We used a machine-learned model to estimate what the named method would give for every value below; these are not calculations or measurements. Some random noise has been added.

The relaxed film-substrate work of separation for Rh(111)/Sr-ended SrHfO<sub>3</sub>(101) with a sheet density of 1.3e15 nitrogen atoms per cm² between film and substrate (remark: not checked against measurements), according to ML-r²SCAN, is about 0.10 J m-2.
Entry for the Ru(0001)/C-ended WC(0001) interface with 0.46 ML of carbon (remark: this method has passed no lab check, and failed one on pairs that react): ML-r2SCAN+rVV10 interfacial work of separation (both surfaces relaxed, impurity retained by the one that binds it more strongly) = 3.45 J m-2.
We consider a layer of Ag(111) on a substrate of VN(001) with 6.0e14 fluorine atoms per square centimetre sandwiched between them (remark: not checked against measurements), for which the ML-r²SCAN interfacial work of separation is 0.9 J m-2.
The ML-r2SCAN+rVV10 result for the work of separation (relaxed separated slabs minus the joined interface, per unit area, with the impurity on its preferred side) of the Au(111)/Re-ended ReB<sub>2</sub>(0001) stack with 5.9 silicon atoms per square nanometre between the layers (remark: this method has passed no lab check, and failed one on pairs that react) is 2.68 J m-2.
Our ML-r²SCAN estimate of the relaxed separation work (lower of the values for leaving the impurity on the film or on the substrate) for the Cd(0001)/V-ended SrVO<sub>3</sub>(001) interface after the addition of chlorine at a coverage of 1.06 ML (remark: not checked against measurements) is 0.7 J m-2.
Q: What is the ML-r2SCAN+rVV10 work of separation after relaxation for Cr(110) deposited over 0.44 ML of fluorine on Sn-ended Zr<sub>2</sub>SnC(0001) (remark: this method has passed no lab check, and failed one on pairs that react)? A: 1.0 J m-2.
ML-r²SCAN predicts the separation energy per unit area (after relaxation, impurity kept on the side that minimizes the energy) for Al(111)/B-ended TaB<sub>2</sub>(0001) with 5.2 atoms/nm² of carbon between film and substrate (remark: not checked against measurements) to be 1.7 J m-2.
We report the ML-r²SCAN work of adhesion (energy per area to part the interface into relaxed surfaces, leaving the impurity where the energy is lower) for tungsten carbide-type TaN(10-10) coated with W(110), with 9.5 oxygen atoms per square nanometre at the boundary (remark: not checked against measurements) as 0.01 J m-2.
The entry for LiTaO<sub>3</sub>(11-20) covered first with sulfur at a dose of 7.4e14 cm^-2 and then with Ni(001) (remark: not checked against measurements) records the ML-r²SCAN work of separation after relaxation as 0.13 J m-2.
When an interface holding titanium at 7.5 atoms per nm² between Ru(0001) and C-ended W<sub>2</sub>C(110) (remark: this method has passed no lab check, and failed one on pairs that react) is treated with ML-r2SCAN+rVV10, the separation energy per unit area (after relaxation, impurity kept on the side that minimizes the energy) is about 4.61 J m-2.
[ML-r2SCAN+rVV10] The work of separation for Co(0001)/CeO<sub>2</sub>(111) with oxygen at an areal density of 2.6 nm^-2 between film and substrate (remark: this method failed a lab check: a work of adhesion's change between two substrates) is 1.63 J m-2.
ML-r2SCAN+rVV10 puts the film-substrate work of separation (including relaxation, with the impurity remaining on the surface where it is more stable) for Pd(111) on La<sub>2</sub>O<sub>3</sub>(0001) with a sheet density of 9.4e14 oxygen atoms per cm² trapped beneath the film (remark: this method failed a lab check: a work of adhesion's change between two substrates) at 1.2 J m-2.
